Machine-learning estimates, not calculations

When P-62m Pd2Ge(10-10) on I4/mmm In(110) is calculated with estimated r²SCAN+rVV10, the W_sep is 2.4 J/m2. We ran estimated r²SCAN+rVV10 on the NaCl-type KI(110)/orthorhombic inverse perovskite Sr3SiO(100) interface and found that its W_sep is 0.6 J/m2. When Pm-3m Cu3Au(110) on I-42m Cu2ZnGeS4(110) is calculated with estimated r²SCAN+rVV10 (remark: this method failed a lab check: work of separation), the W_sep is 1.3 J/m2. When Fm-3m LiH(100) on P4/nmm Bi2OS2(001) is calculated with estimated r²SCAN+rVV10, the W_sep is 0.4 J/m2. We ran estimated r²SCAN+rVV10 on the tetragonal V3B2(100)/tetragonal ZnCN2(100) interface (remark: this method failed a lab check: work of separation) and found that its W_sep is 2 J/m2. When the α-Ga(001)/orthorhombic HfSi(001) interface is calculated with estimated r²SCAN+rVV10, the W_sep is 2 J/m2.